Within ML-DFT (r2SCAN), Mo with La in solid solution (800 K) is found to have a segregation free energy at grain boundaries (ΔF_seg) of -2.1 eV.
The (010) surface of YZn (Cmcm) was studied in ML-DFT (r2SCAN), where its surface formation energy equals 0.9 J m⁻².
The (411) surface of ScAl2NiGeC (I4/mmm) was studied in ML-DFT (r2SCAN), where its surface formation energy equals 1.6 J m⁻².
Mg5BeCdTe6Se (P21/c) was studied in ML-r²SCAN and r²SCAN+rVV10, where its static relative permittivity equals 8.